At the ML-r²SCAN level, the (101) surface of HfAlGa2 [P4/mmm] shows an E_vac − E_F of 4.18 eV.
According to ML-r²SCAN, Sr₃Cu₁₁ (101) [Immm] has an E_vac − E_F of 2.91 eV.
According to ML-r²SCAN, Fe₂NiPd (111) [P4/mmm] has an E_vac − E_F of 4.78 eV.
According to ML-r²SCAN, La₃ReN₃ (010) [Cmcm] has an E_vac − E_F of 1.97 eV.
According to ML-r²SCAN, BaLaMg₂In₂ (0001) [P3̄m1] has an E_vac − E_F of 1.93 eV.
At the ML-r²SCAN level, the (111) surface of Pd6PtBi [P4/mmm] shows an E_vac − E_F of 4.61 eV.
At the ML-r²SCAN level, the (21-30) surface of Ta2IrGa3 [P63/mmc] shows an E_vac − E_F of 4.27 eV.
At the ML-r²SCAN level, YCr₆Si₆ (202̄3) [P6/mmm] shows an E_vac − E_F of 4.09 eV.
According to ML-r²SCAN, Ca₂Rh₃Ge₅ (010) [Ibam] has an E_vac − E_F of 3.98 eV.
According to ML-GGA-PBEsol, CaLaIn₂ (210) [Fm3̄m] has an E_vac − E_F of 3.20 eV.
At the ML-r²SCAN level, Nb₁₅Al₃V₂ (011̄2) [R3̄] shows an E_vac − E_F of 3.96 eV.
According to ML-r2SCAN+rVV10, Ni₂Ir₂Cu (101) [C2/m] has an E_vac − E_F of 5.19 eV.
At the ML-r²SCAN level, the (10-11) surface of Hf5Si3 [P63/mcm] shows an E_vac − E_F of 3.55 eV.
According to ML-r²SCAN, the (101) surface of WRuP [Pnma] has an E_vac − E_F of 4.68 eV.
At the ML-r²SCAN level, Fe₈Pt (101) [I4/mmm] shows an E_vac − E_F of 4.05 eV.
At the ML-r²SCAN level, LiLaNi (191) [Cmcm] shows an E_vac − E_F of 2.74 eV.